# Learned estimates of DFT results for real and hypothetical materials (not calculations)

amorphous Ta₀.₄₆Si₀.₄₂Bi₀.₁₂O₂.₁₇ by ML-r2SCAN with HSE06's shift (remark: a learned potential made the glass; this method failed a lab check) => predicted optical band gap Eg from the Tauc plot 4.82 eV
amorphous Te₀.₆₁Nb₀.₃₉O₂.₂ by ML-r2SCAN with HSE06's shift (remark: a learned potential made the glass; this method failed a lab check) => predicted optical band gap Eg from the Tauc plot 3.61 eV